Values estimated by a neural network for possibly hypothetical materials:

formula  space group  theory  predicted E$_{gap}$ [eV]
Bi$_2$PtCuLi$_4$  C2/m, No. 12  ML-HSE06  0.00
BaMgHfO3  Cmcm  ML-HSE06  0.00
Zr$_2$Lu$_2$O$_5$Se$_2$  I4/mmm, No. 139  ML-HSE06  2.61
Ga$_4$HgAs$_4$S  R3m, No. 160  ML-HSE06+D3  1.15
Ba$_4$TeMo$_2$PtO$_{14}$  P2$_1$/m, No. 11  ML-HSE06  3.49
MgB$_2$C$_3$  C2/c, No. 15  ML-HSE06  1.45
Rh3AsTe4  I-42m  ML-HSE06+D3  0.00
InCuIBr$_3$  P1, No. 1  ML-DD-r2SCANH with spin-orbit coupling  3.25
VY$_8$Sb$_7$O$_{32}$  P$\bar{1}$, No. 2  ML-DD-r2SCANH with spin-orbit coupling  4.80
Sn$_2$Cs$_3$P$_7$O$_{21}$  P$\bar{1}$, No. 2  ML-HSE06  5.29
Cu$_7$Ga$_3$BaSiSe$_{11}$  P$\bar{1}$, No. 2  ML-HSE06  1.67
AlVB$_2$O$_6$  R$\bar{3}$, No. 148  ML-HSE06  3.28
Hf$_4$O$_9$  P1, No. 1  ML-DD-r2SCANH with spin-orbit coupling  6.31
AgBTeSe  Pnma, No. 62  ML-HSE06  1.92
C$_{10}$H$_{10}$Br$_2$N$_6$O$_2$Zn  P2$_1$/m, No. 11  ML-HSE06  3.15
As2SeO6  P21212  ML-HSE06 with spin-orbit coupling  4.94
V$_2$NiF$_{12}$  P$\bar{1}$, No. 2  ML-HSE06  3.66
Gd$_2$Ga$_2$Rh$_3$CuS$_8$  P1, No. 1  ML-HSE06  1.02
TlScF4  Pmmn  ML-HSE06  5.50
MnMg$_3$Cl$_8$  R$\bar{3}$m, No. 166  ML-HSE06  5.44
BaCu$_9$H$_9$Pd$_{12}$  Imm2, No. 44  ML-HSE06  0.00
Pb$_{16}$Se$_3$O$_{21}$  P6$_3$, No. 173  ML-HSE06  3.18
NiCaGe  I$\bar{4}$3m, No. 217  ML-HSE06  0.00
CdTe$_2$O$_5$  C2/c, No. 15  ML-G0W0 with spin-orbit coupling  4.45